crystal, space group, functional, remark, result
amorphous B80P20 oxynitride with 5% N, -, ML-r²SCAN with HSE06's shift, a learned potential made the glass; this method failed a lab check, estimated Tauc gap 6.84 eV
Ca3PbS4 (100), C2/m, ML-r2SCAN, -, surface energy 0.41 J/m²
amorphous Zn15Ge14W71, -, ML-r²SCAN+rVV10, a learned potential made the glass, density 15.62 g/cm³
CTlI4, I-4, ML-HSE06, -, estimated band gap 2.12 eV